Estimated by a model fitted to DFT

Compound & System & Theory & Complex binding energy with E_F at the conduction band's bottom [eV] \\
\hline
m-HfO2 & complex of a single K interstitial and Ba at a site normally held by Hf at nearest-neighbour separation & ML-HSE06 & 0.47 \\